compound  space group  theory  result
K2TlFeF4  P2/m  ML-r2SCAN+rVV10  spacing of the two lowest CBs 0.81 eV
BHfTe  R3  ML-r2SCAN meta-GGA  reflectivity (650 nm) 33.6 %